ML-HSE06 on a learned potential's paths gives diffusion of interstitial Ta in TlHf9TaO21 (space group P-1) (ion charge: 2, path: the easiest) an Em of 2.10 eV.
ML-r2SCAN+rVV10 with HSE06 band edges predicts that Nb(110) on La-ended La2SiO5(010) (X1 oxyorthosilicate structure) has an n-SBH of 1.73 eV.
ML-DFT-r2SCAN gives TiRu/c-BN (110) an interfacial energy σ of 3.43 J m-2.
ML-r2SCAN+U gives La4NiFe3S12 (space group P-1) an E_f of -1.45 eV atom⁻¹.